Rough figures, taken from calculations and perturbed at random

monoclinic HfO₂ (P2₁/c), Ta–Zr complex (Ta_Hf–Zr_Hf) by approximate hybrid DFT (HSE06) → complex binding energy (positive means attraction) for neutral pair from neutral constituents 0.01 eV